Compound, Space group, Case, Functional, Remark, Acceptor level (0/-1) below Ec [eV]
Zn4Te3S, P-43m, S on Zn's site, ML-DD-RSH-CAM, further charges may be stable, 1.02
tetragonal ordered Ba0.5Ca0.5Te2, "P4/nbm, tetragonal", N_Te, ML-r2SCAN+rVV10 with HSE06 band edges, further charges may be stable, 0.81
monoclinic SrGaPaO5 (strontium gallium protactinium oxide), "C2/c, monoclinic", Ca_Sr, ML-DD-RSH-CAM, further charges may be stable, 0.86
YSbSe3, P21/m, Cr on Sb's site, ML-r2SCAN+rVV10 with HSE06 band edges, further charges may be stable, 0.65
monoclinic KBaYSi2O7, "P2_1/c, monoclinic", Pd_Si, ML-r2SCAN with HSE06 band edges, further charges may be stable, 3.78
rhombohedral Li3Y3ZrSe8 (lithium yttrium zirconium selenide), "R-3m, rhombohedral", V_Zr, ML-r2SCAN+rVV10 with HSE06 band edges, further charges may be stable, 1.16
tetragonal BaSr2GaO4F, "I4/mcm, tetragonal", Fe_Ga, ML-HSE06, further charges may be stable, 1.69
monoclinic Ag2SiSe3, "P2_1/c, monoclinic", F_Se, ML-r2SCAN with HSE06 band edges, further charges may be stable, 0.31
monoclinic Na6Ho(BO3)3, "P2_1/c, monoclinic", V_O, ML-r2SCAN with HSE06 band edges, further charges may be stable; 4f levels left out, 0.01
tetragonal AgMg2GaTe4 (silver magnesium gallium telluride), "I-42m, tetragonal", Ag_Mg, ML-HSE06, further charges may be stable, 1.78
trigonal oxygen, "P3_121, trigonal", N_O, ML-HSE06, further charges may be stable, 2.00
cubic ordered In0.75Al0.25P, "P-43m, cubic", Cs_Al, ML-r2SCAN with HSE06 band edges, further charges may be stable, 1.08